* monoclinic Ga₂O₃(100) on tetragonal MnO₂(110): ML-r2SCAN+rVV10 (remark: this method failed a lab check) interfacial work of separation 0.75 J m⁻²
* B2 TbMg(100) on hexagonal BN(0001): ML-r2SCAN+rVV10 (remark: this method failed a lab check) interfacial work of separation 0.47 J m⁻²
* P21 HfZrO4(001) [ferroelectric hafnia (100)] on Cmce BaB2Se6(001): ML-r2SCAN+rVV10 (remark: this method failed a lab check) interfacial work of separation 0.49 J m⁻²
* R-3m MgB9N(10-11) on P-1 Ca2V2O7(101): ML-r2SCAN+rVV10 (remark: this method failed a lab check) interfacial work of separation 1.62 J m⁻²
* Cmc21 MoP2(010) on P41212 SiO2(100): ML-r2SCAN+rVV10 (remark: this method failed a lab check) interfacial work of separation 1.73 J m⁻²
* tetragonal TaO₂(100) on orthorhombic Si₂N₂O(010): ML-r2SCAN+rVV10 (remark: this method failed a lab check) interfacial work of separation 2.27 J m⁻²
* orthorhombic GeF₂(100) on orthorhombic CsS(011): ML-r2SCAN+rVV10 (remark: this method failed a lab check) interfacial work of separation 0.32 J m⁻²
* γ-AgI(110) on cubic KMgF₃(100): ML-r2SCAN+rVV10 (remark: this method failed a lab check) interfacial work of separation 0.19 J m⁻²
* tetragonal TeO₂(101) on hexagonal La(0001): ML-r2SCAN+rVV10 (remark: this method failed a lab check) interfacial work of separation 4.53 J m⁻²
* trigonal Sc₂C(011̄1) on hexagonal Pm(0001): ML-r2SCAN+rVV10 (remark: this method failed a lab check) interfacial work of separation 2.04 J m⁻²
* Fm-3m LiBr(110) on R-3m Sb2Te3(0001): ML-r2SCAN+rVV10 (remark: this method failed a lab check) interfacial work of separation 0.23 J m⁻²
* cubic ScPd₃(100) on orthorhombic BaCO₃(101): ML-r2SCAN+rVV10 (remark: this method failed a lab check) interfacial work of separation 0.84 J m⁻²
* orthorhombic AlInN₂(110) [wurtzite (10-10)] on tetragonal LaOF(001): ML-r2SCAN+rVV10 (remark: this method failed a lab check) interfacial work of separation 1.78 J m⁻²
* half-Heusler ZrCoBi(110) on hexagonal CrSi₂(101̄0): ML-r2SCAN+rVV10 (remark: this method failed a lab check) interfacial work of separation 3.36 J m⁻²
* trigonal Ge₂Sb₂Te₅(0001) on tetragonal BaSrTi₂O₆(100) [perovskite (110)]: ML-r2SCAN+rVV10 (remark: this method failed a lab check) interfacial work of separation 0.33 J m⁻²
* Fd-3m TiW(100) [bcc (100)] on Pm-3m Sr3SnO(100): ML-r2SCAN+rVV10 (remark: this method failed a lab check) interfacial work of separation 1.84 J m⁻²
* bcc K(100) on rhombohedral Ba₃As₂O₈(011̄2): ML-r2SCAN+rVV10 (remark: this method failed a lab check) interfacial work of separation 0.42 J m⁻²
* Fm-3m PbSe(100) on Fm-3m SrO(100): ML-r2SCAN+rVV10 (remark: this method failed a lab check) interfacial work of separation 0.56 J m⁻²
* hexagonal MoC(101̄0) on α2-Ti₃Al(0001): ML-r2SCAN+rVV10 (remark: this method failed a lab check) interfacial work of separation 6.13 J m⁻²
* Cmcm V2B3(111) on Fd-3m Si(111): ML-r2SCAN+rVV10 (remark: this method failed a lab check) interfacial work of separation 2.91 J m⁻²
* cubic Li₂Te(110) on cubic BaSnO₃(100): ML-r2SCAN+rVV10 (remark: this method failed a lab check) interfacial work of separation 1.10 J m⁻²
* cubic InSb(110) on L12 VIr₃(110): ML-r2SCAN+rVV10 (remark: this method failed a lab check) interfacial work of separation 2.95 J m⁻²
* monoclinic CaGa₄O₇(201̄) on rhombohedral MgCO₃(101̄4): ML-r2SCAN+rVV10 (remark: this method failed a lab check) interfacial work of separation 0.99 J m⁻²
* bcc Na(110) on tetragonal TaO₂(100): ML-r2SCAN+rVV10 (remark: this method failed a lab check) interfacial work of separation 0.95 J m⁻²
* Ama2 Sr2SnS4(010) on P63/mmc Zr(10-11): ML-r2SCAN+rVV10 (remark: this method failed a lab check) interfacial work of separation 2.86 J m⁻²
* Fm-3m CaSe(100) on Cmc21 SrBi2Ta2O9(100): ML-r2SCAN+rVV10 (remark: this method failed a lab check) interfacial work of separation 1.08 J m⁻²
* bcc Li(111) on tetragonal PrOCl(001): ML-r2SCAN+rVV10 (remark: this method failed a lab check) interfacial work of separation 0.35 J m⁻²
* tetragonal AlInAs₂(100) [zincblende (110)] on cubic SrS(100): ML-r2SCAN+rVV10 (remark: this method failed a lab check) interfacial work of separation 0.45 J m⁻²
* orthorhombic V₃B₄(001) on rhombohedral PdCoO₂(011̄2): ML-r2SCAN+rVV10 (remark: this method failed a lab check) interfacial work of separation 3.75 J m⁻²
* Fm-3m Rb2PtCl6(110) on Pca21 HfO2(110): ML-r2SCAN+rVV10 (remark: this method failed a lab check) interfacial work of separation 0.49 J m⁻²
* cubic Mg₂Sn(111) on cubic SrS(100): ML-r2SCAN+rVV10 (remark: this method failed a lab check) interfacial work of separation 0.63 J m⁻²
* P4/nmm SnO(001) on Pm-3m LaZn(100): ML-r2SCAN+rVV10 (remark: this method failed a lab check) interfacial work of separation 1.16 J m⁻²